Estimates, from a fitted model

Columns: ML-estimated elastic stiffness constant C44 [GPa]; ML-estimated mean atomic volume [Å³]; ML-estimated bulk modulus [GPa]; ML-estimated Debye temperature θ_D [kelvin]
Re5Si3 = 110 13.66 283 347
Nb0.4Ti0.6C0.93 = 208 10.73 263 828
Cs3NdH6 = 6.0 23.8 14.1 175
Al8Fe4In = 66 14.38 118 488
YbNi2P2C = 65 12.74 165 355
MnAl0.06Ga0.94Au = 39.3 16.30 95 229
LiBeCoO3 = 75 7.97 146 702
Tl0.85Li0.15CdF3 = 17.5 16.20 54 218